Read every value below as a machine-learned estimate of what the stated method would give, not as a calculation or measurement. Some random noise has been added.

At the ML-predicted HSE06 hybrid DFT level, the binding energy (positive if they attract) (between neutral defects) for Te on Se's site next to interstitial Hf in 2H-WSe2 (P63/mmc) is 0.4 eV.
The ML-predicted HSE06 hybrid DFT value of the binding energy (positive if they attract) (between neutral defects) for a boron interstitial adjacent to a molybdenum interstitial in 3C-carborundum is 2.3 eV.
ML-predicted r2SCAN meta-GGA | the CuAu (101)/rutile-type SnO2 (101) stack with 8.8 atoms/nm² of oxygen between the layers (remark: not checked against measurements) | relaxed work of separation (impurity left on the energetically preferred surface) | about 1.1 J/m^2
Based on ML-predicted HSE06 hybrid DFT, the pairing energy (neutral defects, energy released on pairing) for the lanthanum–zinc complex (La_Si–Zn_i) in Si (elemental silicon) is estimated at 2.5 eV.
The predicted binding energy for neutral defects (positive means attraction) for Sc on Si's site next to Zr on Si's site in diamond cubic Si (Fd-3m), using ML-predicted HSE06 hybrid DFT, is 2.17 eV.
Entry for the interface between Rh (111) and orthorhombic perovskite-type LaScO3 (001) containing 9.7 atoms of sulfur per square nanometre (remark: not checked against measurements): ML-predicted r2SCAN meta-GGA work of separation (relaxed, with the impurity staying on whichever surface gives the lower energy) = 0.2 J/m^2.
The ML-predicted r2SCAN+rVV10 data give the relaxed adhesion energy (work per area to split the interface, minimized over which surface keeps the impurity) for an overlayer of Sr (111) on N-terminated ε-Fe2N-type Ta2N (-12-11) with 4.9 atoms of phosphorus per square nanometre at the buried interface (remark: this method has passed no lab check, and failed one on pairs that react) as 1.82 J/m^2.
Method: ML-predicted HSE06 hybrid DFT; property: total binding energy (energy released on assembling the neutral cluster from isolated neutral defects); structure: the vacancy-dopant cluster BBeV in diamond-cubic germanium; value: 0.9 eV.
For reference, the ML-predicted r2SCAN meta-GGA solute segregation energy (energy with the dopant at its preferred interface site less that with it in the semiconductor) for sulfur at an interstitial site at the interface of SiGe (110) with an overlayer of NbSi2 (remark: an idealized interface) is about -2.8 eV.
The best-site segregation energy (interface minus semiconductor interior) for the antimony-on-Si substitution in the interfacial region of Pt2Sn3/Si (111) (remark: an idealized interface), according to ML-predicted r2SCAN meta-GGA, is about -0.7 eV.
For a defect pair of substitutional Br and substitutional Cu in diamond cubic Si (Fd-3m), ML-predicted HSE06 hybrid DFT gives the E$_{bind}$ (neutral pair from neutral constituents, positive means attraction) as 2.7 eV.
ML-predicted HSE06 hybrid DFT predicts the association energy for neutral pair from neutral constituents (positive if bound) for interstitial C next to interstitial Cr in CaF2 (Fm-3m) to be 6.75 eV.
The pair binding energy (neutral defects, energy released on pairing) for the Ti_i–Ge_Al pair in rhombohedral lanthanum aluminate (R-3c), according to ML-predicted HSE06 hybrid DFT, is 0.0 eV.
Result for the In3V cluster in diamond-cubic germanium after capturing the Ni_i defect, ML-predicted HSE06 hybrid DFT level, interstitial trapping energy (energy before capture minus energy after, neutral charge states throughout): about 1.5 eV.
